CaIn (Pm$\bar{3}$m, No. 221) by ML-r2SCAN, quasi-harmonic to first order → r²SCAN orientation-averaged coefficient of linear thermal expansion at 300 K 20.9 ×10⁻⁶ K⁻¹